Learned estimates of DFT results (not simulated directly)

When Sr2YSbO6 (P21/c) is calculated with ML-r2SCAN+rVV10, averaged at 300 K, the mean hole effective mass mh* is 5 m₀.
When Al₂YLaO₆ (Imm2, #44) is calculated with ML-r2SCANh, the high-frequency dielectric constant is 4.0.
When the (20-21) surface of La2CuSiAs (P63/mmc) is calculated with an ML model of the study of adsorption in HSE06 (starting from r2SCAN's structures), the HSE06 adsorption energy of S is -2.6 eV.
We ran ML-r²SCAN on amorphous Ga64Ag22Se14 oxide (remark: a learned potential made the glass) and found that its static relative permittivity εr is 12.
We ran ML-r2SCAN+rVV10 on Ge₅S₅₂Te₄₃ glass (remark: a learned potential made the glass) and found that its ΔE_form is 0.1 eV atom⁻¹.
We ran ML-HSE06 + spin-orbit coupling on the junction between In₀.₁₈₇₅Ga₀.₈₁₂₅As₀.₅₆₂₅P₀.₄₃₇₅ and AlGaAs (31.25% Al) grown on In₀.₂₅Ga₀.₇₅P(001) (remark: this method failed a lab check) and found that its VBO (In₀.₁₈₇₅Ga₀.₈₁₂₅As₀.₅₆₂₅P₀.₄₃₇₅ relative to Al₀.₃₁₂₅Ga₀.₆₈₇₅As) is 0.0 eV.
We ran ML-r2SCAN with HSE06 band edges on ZrB₂ on top of AlN (0001) (remark: this method failed a lab check) and found that its n-type Schottky barrier is 3.5 eV.
When ordered Mg₀.₅Zn₀.₅Be₂P₂S₈ (P1̄, #2) is calculated with ML-r²SCAN, the ΔEf is -0.7 eV atom⁻¹.
We ran ML-r2SCAN+rVV10 on the CdBr₂ (0001) [4H polytype]/AlGa₃N₄ (010) [wurtzite (11-20)] interface (remark: this method failed a lab check) and found that its ideal work of separation (W_sep) is 0.3 J/m².
When Hg₆Cd₄Mg₂Ba₃Te₁₅ (Cm, #8) is calculated with ML-r2SCAN+rVV10, the estimated band gap is 0.8 eV.
We ran ML-r²SCAN on the (110) surface plane of ZnTiZr₄ (P4/mmm, #123) and found that its vacuum work function is 3.9 eV.
We ran ML-r2SCAN+rVV10 on SmRbSe₂ (Cmc2₁, #36) (remark: without LO-TO splitting) and found that its highest optical phonon frequency at Γ is 181 cm⁻¹.
We ran ML-r2SCAN+rVV10 on amorphous Si56La44 oxide (remark: a learned potential made the glass) and found that its Young's modulus E is 75 GPa.
When the (001) surface plane of C₁₂H₅Cl₅ (P1̄, #2) is calculated with ML-r2SCAN+rVV10, the surface energy σ is 0.1 J/m².
When Sr₂SbBN₄ (I4̄, #82) is calculated with ML-evGW0, the estimated band gap is 3.7 eV.
When a tantalum-for-molybdenum substitution in MoTe₂ (P6̄m2, #187) (defect formation energy minimized over growth conditions) is calculated with ML-r2SCAN+rVV10 with HSE06 band edges (remark: further charges may be stable), the formation energy with the Fermi level at midgap is -0.1 eV.
We ran ML-r2SCAN with HSE06 band edges on a native tellurium interstitial in Y₄Ba₃Te₉ (R3̄m, #166) (remark: further charges may be stable) and found that its acceptor level (0/−1) above Ev is 1.2 eV.
We ran ML-r2SCAN with hybrid band edges on an a-Ga₀.₈Zn₀.₂O₁.₄/4H-SiC stack (remark: a learned potential made the glass; this method failed a lab check) and found that its CBO (Ga₀.₈Zn₀.₂O₁.₄ relative to 4H-SiC) is -1.2 eV.
We ran ML-HSE on the (010) surface of Ba4InTaO8 (Cmmm) (from the bulk band edges) and found that its valence band maximum below the vacuum level is 4.4 eV.
When As₃₆S₅₁Si₇Sn₆ glass is calculated with ML-r2SCAN+rVV10 (remark: a learned potential made the glass), the Young's modulus E is 18 GPa.
We ran ML-HSE06 + spin-orbit coupling on the junction between ZnCdSe (25% Zn) and In₀.₄₃₇₅Al₀.₅₆₂₅As₀.₄₃₇₅P₀.₅₆₂₅ grown on InP(001) (remark: this method failed a lab check) and found that its VBO (Zn₀.₂₅Cd₀.₇₅Se relative to In₀.₄₃₇₅Al₀.₅₆₂₅As₀.₄₃₇₅P₀.₅₆₂₅) is -0.4 eV.
When the (103) surface of Sc6IrIn5 (Immm) is calculated with ML-r²SCAN, the surface energy σ is 1.2 J/m².
When RbB₃O₃ (P2₁/m, #11) is calculated with ML-r²SCAN, the G-modulus is 15 GPa.
We ran ML-r2SCAN+rVV10 on Ag₂₃Ga₃₀Se₄₇ glass (remark: a learned potential made the glass) and found that its ΔE_form is -0.4 eV atom⁻¹.
We ran ML-HSE06 + spin-orbit coupling on Al0.1875Ga0.8125Sb/MgSe0.625Te0.375 on AlSb(001) (remark: this method failed a lab check) and found that its CBO (MgSe₀.₆₂₅Te₀.₃₇₅ relative to Al₀.₁₈₇₅Ga₀.₈₁₂₅Sb) is 0.3 eV.
When ScAlCO (011̄2)/ScAuSn (100), coincidence cell 2 is calculated with ML-r2SCAN+rVV10 with HSE06 band edges, the VBO (ScAlCO relative to ScAuSn) is -0.6 eV.
We ran ML-r2SCAN with HSE06's shift on Hf₀.₇₃Si₀.₂₇OxNy glass (N/(N+O) = 0.22) (remark: a learned potential made the glass; this method failed a lab check) and found that its estimated Tauc optical gap is 4.2 eV.
We ran ML-r²SCAN on AuSr₄ (I4/mmm, #139) and found that its Drude plasma frequency is 3.0 eV.
When Al₂O₃-Y₂O₃-SiO₂-La₂O₃ glass (31.9 mol% SiO₂, 18.5 mol% Y₂O₃ and 15.1 mol% La₂O₃, balance Al₂O₃) is calculated with ML-r²SCAN (remark: a learned potential made the glass), the static relative permittivity εr is 13.
We ran ML-HSE on Sb8Te2PdRh17 (C2/m) and found that its estimated band gap is 0.0 eV.
We ran ML-r²SCAN on a neutral selenium vacancy in Ga₂AgSbSe₂ (I4̄m2, #119) (Se-rich conditions) and found that its formation energy is 2.4 eV.
When a rubidium vacancy in ordered Rb₁.₅Na₀.₅AuP (Pm, #6) is calculated with ML-r2SCAN+rVV10 with HSE06 band edges (remark: further charges may be stable), the acceptor level (0/−1) above Ev is 0.2 eV.